triclinic As<sub>4</sub>O<sub>7</sub>S (P-1) was studied in ML-r2SCAN+rVV10, where its valence-band separation E<sub>v1</sub> − E<sub>v2</sub> equals 0.118 eV.